Estimates for ideal, clean interfaces

At the ML-estimated r2SCAN+rVV10 level, L12 TmIn₃(100)/orthorhombic NbB(001) shows an interface separation energy of 3.02 J/m^2.